Hi all, just a reminder that the ML-estimated incompressibility of Mn0.86Ge0.14 is 120 GPa.
Hi all, just a reminder that the ML-estimated incompressibility of Mg2I is 27 GPa.